Properties predicted by machine learning (not first-principles results).

[ML-r²SCAN+rVV10] orthorhombic perovskite SrNbO3(100) on chalcopyrite-type ZnSnSb2(101) (remark: this method failed a lab check): interfacial work of separation = 1.17 J/m^2
[ML-r²SCAN+rVV10] tetragonal HfH2(101) on monoclinic B4C(010) (remark: this method failed a lab check): interfacial work of separation = 3.26 J/m^2
[ML-r²SCAN+rVV10] P6/mmm TaB2(10-11) on Pm-3m ScAl3(100) (remark: this method failed a lab check): interfacial work of separation = 2.66 J/m^2
[ML-r²SCAN+rVV10] tetragonal CdZnTe2(001) [zincblende (100)] on cubic CeO2(111) (remark: this method failed a lab check): interfacial work of separation = 0.57 J/m^2
[ML-r²SCAN+rVV10] F-43m SiGe(110) on Immm CsS(101) (remark: this method failed a lab check): interfacial work of separation = 0.65 J/m^2
[ML-r²SCAN+rVV10] P4/nmm ZrS(001) on Cmc21 Si2N2O(110) (remark: this method failed a lab check): interfacial work of separation = 1.17 J/m^2
[ML-r²SCAN+rVV10] TaN(10-10) [P-6m2] on Ca2HfO4(001) [I4/mmm] (remark: this method failed a lab check): interfacial work of separation = 1.13 J/m^2
[ML-r²SCAN+rVV10] tetragonal TiAl3(112) on cubic AuZn(110), lattice match 2 (remark: this method failed a lab check): interfacial work of separation = 2.64 J/m^2